At the ML-r2SCAN level, orthorhombic Na$_{2}$GaGePbS$_{4}$ in Fmm2 shows a predicted minimum direct band gap of 1.7 eV.